Values estimated by a neural network for possibly hypothetical materials

[ML-r2SCAN+rVV10 with HSE06 band edges] Fm-3m Cs2PbCl6(100) on Ia-3 Lu2O3(100): valence offset (film less substrate) = -0.84 eV
[ML-r2SCAN+rVV10 with HSE06 band edges] Pnma MoO3(100) on Cmcm Ta3N5(110): valence offset (film less substrate) = -2.44 eV
[ML-r2SCAN+rVV10 with HSE06 band edges] Ge2As2Te5(0001) (P-3m1)/ThCl4(100) (I41/amd) heterostructure: valence offset (film less substrate) = 4.14 eV
[ML-r2SCAN+rVV10 with HSE06 band edges] Al5C3N(0001) (P63/mmc)/BeS(111)A (F-43m) heterostructure, lattice match 3: valence offset (film less substrate) = 0.43 eV
[ML-r2SCAN+rVV10 with HSE06 band edges] Ca2Al2O5(010) (Ima2)/Zn2SnO4(101) (Imma) [spinel (111)] heterostructure: valence offset (film less substrate) = 0.31 eV
[ML-r2SCAN+rVV10 with HSE06 band edges] Pnma Mg2SiO4(010) on P63/mmc MoTe2(0001): valence offset (film less substrate) = -2.41 eV
[ML-r2SCAN+rVV10 with HSE06 band edges] R-3m RbDyS2(10-14) on Pm-3m RbCaF3(110), fit 3 (remark: 4f levels left out): valence offset (film less substrate) = 4.64 eV
[ML-r2SCAN+rVV10 with HSE06 band edges] Zr2N2S(10-10) (P63/mmc)/CuGaSe2(101) (I-42d) heterostructure: valence offset (film less substrate) = -0.50 eV
[ML-r2SCAN+rVV10 with HSE06 band edges] Bi2TeO5(100) (Aem2)/NaLuS2(10-14) (R-3m) heterostructure: valence offset (film less substrate) = -1.16 eV
[ML-r2SCAN+rVV10 with HSE06 band edges] Fddd Ag2SO4(001) on I41/amd BaCu2O2(100): valence offset (film less substrate) = -1.32 eV
[ML-r2SCAN+rVV10 with HSE06 band edges] NaBr(110) (Fm-3m)/GaAs(110) (F-43m) heterostructure, lattice match 2: valence offset (film less substrate) = -2.87 eV
[ML-r2SCAN+rVV10 with HSE06 band edges] SnO(001) (P4/nmm)/MgAl2O4(110) (Fd-3m) heterostructure: valence offset (film less substrate) = 3.61 eV
[ML-r2SCAN+rVV10 with HSE06 band edges] I4/mcm BaTe2(112) on P-3m1 CaMg2N2(0001): valence offset (film less substrate) = 0.40 eV
[ML-r2SCAN+rVV10 with HSE06 band edges] BiF3(100) (Pnma)/BiVO4(010) (C2/c) heterostructure: valence offset (film less substrate) = -1.34 eV
[ML-r2SCAN+rVV10 with HSE06 band edges] GdGaO3(001) (Pnma)/MgO(100) (Fm-3m) heterostructure (remark: 4f levels left out): valence offset (film less substrate) = -0.55 eV
[ML-r2SCAN+rVV10 with HSE06 band edges] DyCl3(001) (Cmcm)/Ba3In2O6(001) (I4/mmm) heterostructure (remark: 4f levels left out): valence offset (film less substrate) = -3.13 eV
[ML-r2SCAN+rVV10 with HSE06 band edges] P-3m1 HfSe2(0001) on F-43m ZnSe(110): valence offset (film less substrate) = 0.26 eV
[ML-r2SCAN+rVV10 with HSE06 band edges] Nb2O5(100) (C2/c)/BN(0001) (P63/mmc) heterostructure: valence offset (film less substrate) = -2.08 eV
[ML-r2SCAN+rVV10 with HSE06 band edges] Pnma BeAl2O4(100) on P4/nmm Ba2OTe(001): valence offset (film less substrate) = -2.38 eV
[ML-r2SCAN+rVV10 with HSE06 band edges] YN(100) (Fm-3m)/ZnCl2(010) (Pna21) heterostructure: valence offset (film less substrate) = 2.95 eV
[ML-r2SCAN+rVV10 with HSE06 band edges] CaMgC2O6(10-14) (R-3)/AlGaAs2(100) (P-4m2) [zincblende (110)] heterostructure: valence offset (film less substrate) = -3.97 eV
[ML-r2SCAN+rVV10 with HSE06 band edges] P63/mmc BaAgP(10-10) on P-3m1 SnS2(0001): valence offset (film less substrate) = 2.11 eV
[ML-r2SCAN+rVV10 with HSE06 band edges] P31c Si3N4(10-10) on Fm-3m Mg2Si(111): valence offset (film less substrate) = -2.42 eV
[ML-r2SCAN+rVV10 with HSE06 band edges] CsF(100) (Fm-3m)/CsPbBr3(010) (Pnma) heterostructure: valence offset (film less substrate) = -3.05 eV
[ML-r2SCAN+rVV10 with HSE06 band edges] SrF2(110) (Fm-3m)/AlP(110) (F-43m) heterostructure: valence offset (film less substrate) = -5.47 eV
[ML-r2SCAN+rVV10 with HSE06 band edges] BaS(100) (Fm-3m)/MoSe2(0001) (P63/mmc) heterostructure: valence offset (film less substrate) = 0.06 eV
[ML-r2SCAN+rVV10 with HSE06 band edges] CdCN2(01-12) (R-3m)/Sr3P2O8(01-12) (R-3m) heterostructure, lattice match 2: valence offset (film less substrate) = 2.03 eV
[ML-r2SCAN+rVV10 with HSE06 band edges] BaO(100) (Fm-3m)/Nd2O2S(01-11) (P-3m1) heterostructure (remark: 4f levels left out): valence offset (film less substrate) = -0.21 eV
[ML-r2SCAN+rVV10 with HSE06 band edges] Pb2OClF(001) (Cmme)/Mg3BN3(10-10) (P63/mmc) heterostructure: valence offset (film less substrate) = -1.90 eV
[ML-r2SCAN+rVV10 with HSE06 band edges] CaCd2As2(10-11) (P-3m1)/MgTe2(110) (Pa-3) heterostructure: valence offset (film less substrate) = 0.80 eV
[ML-r2SCAN+rVV10 with HSE06 band edges] RbCaF3(100) (Pm-3m)/Al2O3(01-12) (R-3c) heterostructure: valence offset (film less substrate) = -2.93 eV
[ML-r2SCAN+rVV10 with HSE06 band edges] SrTiO3(110) (Pm-3m)/AgGaSe2(101) (I-42d) heterostructure: valence offset (film less substrate) = -2.14 eV